Machine-learning estimates, not calculations

{"formula": "Pd(111) on GeO2(101) (rutile structure)", "xc": "surrogate r²SCAN+rVV10", "remark": "this method failed a lab check: a work of adhesion's change between two substrates", "work of separation W_sep [J/m2]": 1.29}
{"formula": "film of Mo2N (001) on BeTe (110)", "xc": "surrogate r²SCAN+rVV10", "remark": "this method failed a lab check: work of separation", "work of separation W_sep [J/m2]": 1.24}
{"formula": "film of YGa2 (10-11) on Li2O (111)", "xc": "surrogate r²SCAN+rVV10", "remark": "this method failed a lab check: work of separation", "work of separation W_sep [J/m2]": 0.68}
{"formula": "film of Y2C3 (100) on Nb3Au (100)", "xc": "surrogate r²SCAN+rVV10", "work of separation W_sep [J/m2]": 2.63}